Neural-network predictions for possibly hypothetical materials:

Formula	Symmetry	Case	Functional	Work function φ [eV]
VAuZn2	#63	(010) slab	ML-r²SCAN+rVV10	4.63
Pd2Cu2As	#15	(111) slab	ML-DFT (r2SCAN)	4.69
Co4Sn5	Fmmm	(113) surface	ML-DFT (r2SCAN)	4.38
Nb3PtGa	#74	(001) slab	ML-DFT (r2SCAN)	4.40
Zr4CuC2N	#6	(001) slab	ML-DFT (r2SCAN)	3.63
Pd5AuSe8	F-43m	(100) surface	ML-DFT (r2SCAN)	5.32
Ca2W3Si4	#223	(210) slab	ML-DFT (r2SCAN)	3.69
Sr8BPt2Rh2	P3221	(10-10) surface	ML-DFT (r2SCAN)	2.40